At the ML-HSE06 + spin-orbit coupling level, In0.1875Ga0.8125As0.6875Sb0.3125/Ga0.125Al0.875P0.1875As0.8125 on GaAs0.125Sb0.875(110) shows a predicted second layer's gap of 1.01 eV.

At the ML-r2SCAN level, HfTaSi₂ (P4/mmm) shows a least unscreened plasma energy over polarisations of 5.77 eV.

According to ML-r2SCAN, SrPtGa₃ (I4mm) has a reflectance (650 nm) of 73.2 %.

According to ML-r2SCAN, SrAl₂GeO₆ (P1) has a net magnetic moment of 0.000 μB per atom.